# A fitted model's guesses for materials that may not exist (not first-principles results)

[ML-r2SCAN with HSE06 band edges] CuGa2 on H-terminated diamond(111) (remark: this method failed a lab check): Schottky barrier to the conduction band = 4.89 eV